# Output of a DFT surrogate for materials that may not exist (not simulated directly)

[ML-r2SCAN+rVV10] N9H14Br4 [P-1]: electron effective mass m* = 4 m0
[ML-r2SCAN+rVV10] Sr7Al2CdSb7N [P63/m]: electron effective mass m* = 0.5 m0
[ML-r2SCAN+rVV10] LiBH4·H2O [P21/c]: electron effective mass m* = 0.9 m0
[ML-r²SCAN] CaLiSb [Pnma]: electron effective mass m* = 0.5 m0
[ML-r2SCAN+U] Zn2MnSnO6 [P-31c]: electron effective mass m* = 2.3 m0
[ML-r2SCAN+rVV10] LiCrP2Se6 [C2]: electron effective mass m* = 2.3 m0
[ML-r2SCAN+rVV10] MgZnAsI [R-3m]: electron effective mass m* = 0.18 m0
[ML-r²SCAN] Na2MoF8 [P1]: electron effective mass m* = 20 m0
[ML-r²SCAN] CaTiO3 [R-3]: electron effective mass m* = 6 m0
[ML-r2SCAN+U] K2MgNiF6 [Fm-3m]: electron effective mass m* = 15 m0
[ML-r2SCAN+U] RbTiI3 [C2]: electron effective mass m* = 9 m0
[ML-r²SCAN] GaSiCN [Pmm2]: electron effective mass m* = 0.4 m0